{"formula": "Zr3N2", "sg": "R-3m, #166", "xc": "ML-r2SCAN meta-GGA", "ρ [g/cm3]": 6.88}
{"formula": "Mo2YSi6", "sg": "R3, #146", "xc": "ML-r2SCAN+U", "ρ [g/cm3]": 5.25}
{"formula": "Li2K2GeS4", "sg": "P2/c, #13", "xc": "ML-r2SCAN shifted to the HSE06 gap", "zero-frequency electronic refractive index": 1.99}
{"formula": "Pd4Hg3Ga8La3", "sg": "P212121, #19", "xc": "ML-r2SCAN meta-GGA", "Debye temperature (Θ_D) [K]": 243}
{"formula": "In2Sc8C3As3", "sg": "Cmcm, #63", "xc": "ML-r2SCAN meta-GGA", "reflectivity at 450 nm [%]": 42.6}
{"formula": "Pt7Pd8Ag2Co3", "sg": "P21/c, #14", "xc": "ML-r2SCAN meta-GGA", "lowest free-carrier plasma energy [eV]": 3.63}
{"formula": "NbMnPt6", "sg": "P4/mmm", "xc": "ML-r2SCAN meta-GGA", "interband ε_2 at 1.25 eV": 41.9}
{"formula": "ZnMn8Mg3Te12", "sg": "P21/c, #14", "xc": "ML-r2SCAN and r2SCAN+rVV10", "refraction index": 2.70}